# Properties predicted by machine learning for known or invented materials (not simulated directly)

When a neutral sulfur vacancy (V$_{S}$) in MgCr$_2$S$_4$ (magnesium thiochromite) [No. 62] (S-rich) is calculated with ML-r²SCAN, the formation enthalpy is 3.25 eV. We ran ML-r²SCAN on the (001) facet of Hf$_2$CuC [No. 63] and found that its work function φ is 3.87 eV. We ran ML-HSE06 on a learned potential's paths on bismuth vacancy diffusion in Bi$_3$AsTe$_6$ [No. 160] (ion charge: 1, path: the easiest) and found that its migration energy barrier is 1.42 eV. When Al(001) deposited on FeB-type TiSi(210) is calculated with ML-r2SCAN+rVV10 (remark: this method failed a lab check), the interfacial work of separation is 2.26 J m-2. When Ca$_{18}$NiTc$_8$O$_{36}$ [No. 12] is calculated with ML-r²SCAN, the clamped-ion dielectric permittivity ε(∞) is 5.73. We ran ML-r²SCAN on KTa4Se10 [Cmcm] and found that its bulk elastic modulus is 26.3 GPa. When selenium in an interstitial position (Se$_{i}$) in TlIn$_3$Pb$_3$O$_{12}$ [No. 176] is calculated with an ML model of the study of a defect (r2SCAN, against HSE06's band edges) (remark: further charges may be stable), the ΔH$_f$ of the defect at E$_F$ = E$_{VBM}$ + E$_g$/2 in its most favorable growth limit is 0.17 eV. When tetragonal InGaSb$_2$(112) [zincblende (110)] on a tetragonal MnO$_2$(110) substrate is calculated with ML-r2SCAN+rVV10 with HSE06 band edges, the valence-band offset (InGaSb$_2$ minus MnO$_2$) is 1.45 eV.